According to ML-r2SCAN, Pt3Ga/BP(110) has an areal energy density of the interface of 0.94 J/m^2.